Estimates for ideal, clean interfaces

## Pu2C3-type Y<sub>2</sub>C<sub>3</sub>(110)/hexagonal VB<sub>2</sub>(10-11) interface
ML-estimated r2SCAN+rVV10 results
work of separation W<sub>sep</sub>: 2.25 J/m2

## hexagonal HfB<sub>2</sub>(10-11)/orthorhombic Ag<sub>3</sub>Sn(001) interface
ML-estimated r2SCAN+rVV10 results
work of separation W<sub>sep</sub>: 2.11 J/m2

## trigonal CaMg<sub>2</sub>As<sub>2</sub>(10-11)/tetragonal GeO<sub>2</sub>(101) interface
ML-estimated r2SCAN+rVV10 results
work of separation W<sub>sep</sub>: 1.02 J/m2

## cubic BaZrO<sub>3</sub>(110)/cubic ZnAl<sub>2</sub>O<sub>4</sub>(110) interface
ML-estimated r2SCAN+rVV10 results
work of separation W<sub>sep</sub>: 2.9 J/m2

## cubic GeTe(100)/PbFCl-type BaHBr(001) interface
ML-estimated r2SCAN+rVV10 results
work of separation W<sub>sep</sub>: 0.23 J/m2

## rhombohedral B<sub>13</sub>C<sub>2</sub>(01-12)/α-CdP<sub>2</sub>(110) interface
ML-estimated r2SCAN+rVV10 results
remark: this method failed a lab check: work of separation
work of separation W<sub>sep</sub>: 2.66 J/m2

## cubic ZrMo<sub>2</sub>(100)/hexagonal Pt<sub>2</sub>Ge(10-10) interface
ML-estimated r2SCAN+rVV10 results
work of separation W<sub>sep</sub>: 4.86 J/m2

## orthorhombic CaNb<sub>2</sub>O<sub>4</sub>(011)/hexagonal BN(0001) interface
ML-estimated r2SCAN+rVV10 results
work of separation W<sub>sep</sub>: 0.61 J/m2

## Pm-3m ZrRh3(100) on P63/mmc Ru(0001)
ML-estimated r2SCAN+rVV10 results
work of separation W<sub>sep</sub>: 4.77 J/m2

## tetragonal MoSi<sub>2</sub>(110)/cubic PtAl(111) interface
ML-estimated r2SCAN+rVV10 results
work of separation W<sub>sep</sub>: 3.39 J/m2

## orthorhombic V<sub>3</sub>B<sub>4</sub>(110)/monoclinic Ti<sub>8</sub>Se<sub>3</sub>(20-1) interface
ML-estimated r2SCAN+rVV10 results
work of separation W<sub>sep</sub>: 4.51 J/m2

## Ag(001) coating on bixbyite-structured Y<sub>2</sub>O<sub>3</sub>(110)
ML-estimated r2SCAN+rVV10 results
remark: this method failed a lab check: a work of adhesion's change between two substrates
work of separation W<sub>sep</sub>: 0.87 J/m2

## P63/mmc Tm(0001) on P213 CoSi(100)
ML-estimated r2SCAN+rVV10 results
work of separation W<sub>sep</sub>: 3.91 J/m2

## cubic Ir<sub>3</sub>Ge<sub>7</sub>(100)/C15 ZrW<sub>2</sub>(100) interface
ML-estimated r2SCAN+rVV10 results
work of separation W<sub>sep</sub>: 4.14 J/m2

## Ti(0001) on OsB2(110) (ruthenium diboride structure)
ML-estimated r2SCAN+rVV10 results
remark: this method has passed no lab check, and failed one on pairs that react
work of separation W<sub>sep</sub>: 5.48 J/m2

## cubic AlP(100)/tetragonal ZnGa<sub>2</sub>Se<sub>4</sub>(100) interface
ML-estimated r2SCAN+rVV10 results
work of separation W<sub>sep</sub>: 1.04 J/m2

## pyrite-type RuTe<sub>2</sub>(100)/rock-salt MgO(100) interface
ML-estimated r2SCAN+rVV10 results
work of separation W<sub>sep</sub>: 0.41 J/m2

## trigonal PtSe<sub>2</sub>(0001)/trigonal Er<sub>2</sub>O<sub>2</sub>Se(0001) interface
ML-estimated r2SCAN+rVV10 results
remark: this method failed a lab check: work of separation
work of separation W<sub>sep</sub>: 0.56 J/m2

## I4/mmm Pt2Si(101) on P63/mcm Hf5Si3(0001)
ML-estimated r2SCAN+rVV10 results
work of separation W<sub>sep</sub>: 3.91 J/m2

## monoclinic HfO<sub>2</sub>(11-1)/cubic SiC<sub>2</sub>N<sub>4</sub>(100) interface
ML-estimated r2SCAN+rVV10 results
work of separation W<sub>sep</sub>: 1.58 J/m2

## orthorhombic Ir<sub>2</sub>Si(010)/cubic PbS(110) interface
ML-estimated r2SCAN+rVV10 results
remark: this method failed a lab check: work of separation
work of separation W<sub>sep</sub>: 1.6 J/m2

## Fm-3m ScS(100) on I4/mcm Mo5Si3(110)
ML-estimated r2SCAN+rVV10 results
work of separation W<sub>sep</sub>: 1.82 J/m2

## Immm K2PtS2(011) on P42/mnm MgF2(100)
ML-estimated r2SCAN+rVV10 results
work of separation W<sub>sep</sub>: 0.32 J/m2

## P6/mmm HfB2(10-11) on Fd-3m NdPt2(110)
ML-estimated r2SCAN+rVV10 results
work of separation W<sub>sep</sub>: 3.4 J/m2